Surrogate-model predictions

{"compound": "bulk 2H-MoS2", "system": "Ba in place of one Mo atom next to a F atom at an interstitial site", "method": "ML-predicted HSE06", "remark": "shallow levels aren't counted", "distance of the 0/-1 level below the conduction band [eV]": 1.27}
{"compound": "monoclinic HfO2", "space_group": "P21/c", "system": "nearest-neighbor pair of an extra, interstitial O atom and Li replacing a Hf atom", "method": "ML-estimated HSE06", "remark": "shallow levels aren't counted", "-1/-3 transition level relative to the CBM (downward) [eV]": 3.57}
{"compound": "HfZrO4", "space_group": "Pc", "system": "N substituting for O next to the Y_Hf substitutional defect, an ordered alloy", "method": "ML-estimated HSE06", "remark": "shallow levels aren't counted", "charge transition level (0/-2) below the conduction band minimum [eV]": 3.41}
{"compound": "hexagonal GeO2", "system": "Sc-on-Ge substitution directly beside one O atom in place of a host Ge atom", "method": "ML-estimated HSE06", "remark": "shallow levels aren't counted", "E_C − ε(-1/-2) [eV]": 0.52}
{"compound": "rutile TiO2", "system": "In_Ti-W_Ti pair", "method": "ML-predicted HSE06", "remark": "shallow levels aren't counted", "depth of the -1/-2 level below the CBM [eV]": 0.01}
{"compound": "tetragonal rutile SnO2", "system": "Mg on Sn's site next to Zr on Sn's site", "method": "estimated HSE06", "remark": "shallow levels aren't counted", "charge transition level (+1/0) below the conduction band minimum [eV]": 2.4}
{"compound": "monoclinic ZrO2", "system": "P on O's site next to Sn on Zr's site", "method": "ML-HSE06", "remark": "shallow levels aren't counted", "+5/+3 level below the conduction band minimum [eV]": 3.1}
{"compound": "hexagonal La2O3", "space_group": "P-3m1", "system": "defect pair of interstitial vanadium and a sodium dopant on a lanthanum site", "method": "ML-predicted HSE06", "remark": "shallow levels aren't counted", "(+3/+2) thermodynamic transition level below the conduction band edge [eV]": 4.2}
{"compound": "wurtzite GaN", "system": "nearest-neighbor pair of molybdenum on the gallium site and fluorine at a nitrogen site", "method": "ML-estimated HSE06", "remark": "shallow levels aren't counted", "distance of the +1/0 level below the conduction band [eV]": 0.67}
{"compound": "α-quartz SiO2", "space_group": "P3221", "system": "nearest-neighbor pair of substitutional Nb on the Si sublattice and C on the O site", "method": "ML-estimated HSE06", "remark": "shallow levels aren't counted", "transition level below conduction band (+3/+2) [eV]": 6.63}
{"compound": "zinc-blende GaAs", "space_group": "F-43m", "system": "nearest-neighbor pair of Ti in place of one Ga atom and B substituting for Ga", "method": "ML-predicted HSE06", "remark": "shallow levels aren't counted", "distance of the +1/0 level below the conduction band [eV]": 0.74}
{"compound": "diamond cubic Si", "space_group": "Fd-3m", "system": "Zn on Si's site next to interstitial Mn", "method": "estimated HSE06", "remark": "shallow levels aren't counted", "charge transition level (0/-1) below the conduction band minimum [eV]": 0.01}
{"compound": "θ-Al2O3", "system": "complex of Re substituting for Al and Si on the Al site", "method": "ML-HSE06", "remark": "shallow levels aren't counted", "transition level below conduction band (+2/+1) [eV]": 3.08}
{"compound": "InGaZnO4", "space_group": "P2/m", "system": "P occupying one Zn site as a nearest neighbour of the V_In defect, an ordered alloy", "method": "surrogate HSE06", "remark": "shallow levels aren't counted", "depth of the +2/+1 level below the CBM [eV]": 2.64}
{"compound": "diamond", "system": "extra, interstitial copper atom paired with an extra, interstitial sodium atom", "method": "surrogate HSE06", "remark": "shallow levels aren't counted", "ε(+1/0) measured down from the conduction band edge [eV]": 2.23}
{"compound": "bulk hexagonal BN", "system": "complex of Ge substituting for B and the F_i defect at nearest-neighbour separation", "method": "ML-HSE06", "remark": "shallow levels aren't counted", "distance of the 0/-1 level below the conduction band [eV]": 0.97}